At the ML-r2SCAN+rVV10 level, B26.1Mg17.4O56.5 glass (remark: a learned potential made the glass) shows a Young's modulus (Y) of 76 GPa.
At the ML-r2SCAN+rVV10 level, Zr16.3Hf11.7Si3.7Ti1.7O66.7 glass (remark: a learned potential made the glass) shows a Young's modulus (Y) of 131 GPa.
At the ML-r2SCAN+rVV10 level, Hf31.8Sr6.1B2.9O29.6N29.6 glass (remark: a learned potential made the glass) shows a Young's modulus (Y) of 130 GPa.
According to ML-r2SCAN+rVV10, Ti16.2Al10.9Hf8.1O64.9 glass (remark: a learned potential made the glass) has a Young's modulus (Y) of 141 GPa.
According to ML-r2SCAN+rVV10, MgSe glass (atomic ratio Mg:Se = 11:89) (remark: a learned potential made the glass) has a Young's modulus (Y) of 14.8 GPa.
According to ML-r2SCAN+rVV10, SnAlTeSe glass (atomic ratio Sn:Al:Te:Se = 22:18:42:18) (remark: a learned potential made the glass) has a Young's modulus (Y) of 24.9 GPa.
According to ML-r2SCAN+rVV10, Si25.9Mg18O29.2N27 glass (remark: a learned potential made the glass) has a Young's modulus (Y) of 152 GPa.
At the ML-r2SCAN+rVV10 level, AgTeSe glass (atomic ratio Ag:Te:Se = 13:67:20) (remark: a learned potential made the glass) shows a Young's modulus (Y) of 24.5 GPa.
According to ML-r2SCAN+rVV10, Ga21.7Al6.5W5.8Sn2.2O63.9 glass (remark: a learned potential made the glass) has a Young's modulus (Y) of 92 GPa.
According to ML-r2SCAN+rVV10, AgGeS glass (atomic ratio Ag:Ge:S = 14:18:68) (remark: a learned potential made the glass) has a Young's modulus (Y) of 23.1 GPa.
At the ML-r2SCAN+rVV10 level, GeTeSe glass (atomic ratio Ge:Te:Se = 16:17:67) (remark: a learned potential made the glass) shows a Young's modulus (Y) of 14.3 GPa.
At the ML-r2SCAN+rVV10 level, La24.7Zr9.4Ge3.4O62.5 glass (remark: a learned potential made the glass) shows a Young's modulus (Y) of 90 GPa.